Estimates, from a fitted model

For each compound: ML-estimated H_V [gigapascals]; ML-estimated formation enthalpy [eV/atom]; ML-estimated bulk modulus [GPa]; ML-estimated melting temperature [K]
Re0.68W0.32C 23 -0.11 420 2785
Nb1.42Mn1.58 9 -0.14 170 1961
Sc2SiIrPd5 5.8 -0.9 180 1726
Ba2MgAs2 2.7 -1.2 37 1529
HfK2O3 3.1 -2.8 58 1637
HoB3.98N0.02 26 -0.59 190 3041
B4MoPt2 [Immm] 12 -0.25 280 1776
SrTmCuS3 [Pnma] 2.9 -1.9 64 1591
TiMnB4 24 -0.72 230 2525
Ru2C 10 0.14 310 1956
Si3Ir5 13 -0.56 280 1884
Bi3Ga5S12 2.0 -0.67 33 1102
AgP 2.1 -0.02 65 983
CuNiIrAu [Fm-3m] 2.8 0.06 210 1371
GdRh3C0.82B0.18 5.1 -0.58 190 1727
CoPd5 [Cmmm] 1.5 -0.03 190 1537